Mn5Sb3 (P6_3/mcm)
functional: ML-r²SCAN
elastic constant (C12): 51 GPa

Hf2CoPtSb2 (P-1)
functional: ML-r²SCAN
rms Fermi velocity: 2.53 ×10⁵ m/s

TiNb2Si2 (P4/mbm)
functional: ML-r²SCAN
unscreened plasma energy of free electrons: 2.52 eV

Cs3Na4HgBi3Sb2 (P-1)
functional: ML-DD-r2SCANH with spin-orbit coupling
excess of the least direct gap over the band gap by DD-r2SCANH: 0.071 eV